These calculated values have been blurred a little, so none is exact

## HfO2 (space group Pca21), Sr on Hf's site next to Zr on Hf's site
approximate HSE06 hybrid DFT results
(0/-2) defect level below the bottom of the conduction band: 5.04 eV

## theta-aluminum oxide (space group #12), Hf–vacancy complex (Hf(Al)–V(O))
approximate HSE06 hybrid DFT results
(+1/0) defect level above the top of the valence band: 4.62 eV

## 4H-silicon carbide, C–O complex (C(i)–O(i))
approximate HSE06 hybrid DFT results
pairing energy (C(i)^× + O(i)^× -> (C(i)–O(i))^×, energy cost of separating the pair): 2.53 eV

## tetragonal STO, Na–H complex (Na(Sr)–H(i))
approximate HSE06 hybrid DFT results
remark: sensitive to the host's soft mode; the perfect host can distort, which the reference lacks
pairing energy (neutral pair from neutral constituents, energy cost of separating the pair): 3.36 eV

## monoclinic zirconium dioxide (space group #14), Al–Sr complex (Al(Zr)–Sr(Zr))
approximate HSE06 hybrid DFT results
remark: the host may rearrange around Al_Zr–Sr_Zr(-1); the host may rearrange around Sr_Zr(0)
pairing energy (Al(Zr)′ + Sr(Zr)^× -> (Al(Zr)–Sr(Zr))′, energy cost of separating the pair): 1.71 eV

## cubic Y2O3 (space group Ia-3), F on O's site next to Zr on Y's site
approximate HSE06 hybrid DFT results
(0/-1) defect level above the top of the valence band: 5.53 eV

## alpha-quartz silicon dioxide (space group #154), Ge–Ge complex (Ge(Si)–Ge(Si))
approximate HSE06 hybrid DFT results
pairing energy (neutral pair from neutral constituents, energy cost of separating the pair): -0.01 eV

## wurtzite BeO (space group P63mc), Li on Be's site next to a vacancy of Be
approximate HSE06 hybrid DFT results
remark: Li_Be–v_Be can rearrange into a lower defect
(-2/-3) defect level above the top of the valence band: 3.1 eV